# Estimates from a network trained on simulations for possibly hypothetical materials (not calculations)

- Fe3 H6 Na1 O14 S2 (No. 166): ML-r²SCAN+U phonon free energy at 600 K 47 meV atom⁻¹